Calculated results with some random noise added

1. monoclinic hafnium dioxide, Sn_Hf center: approximate HSE06 (0/+) level relative to the valence band maximum 0.03 eV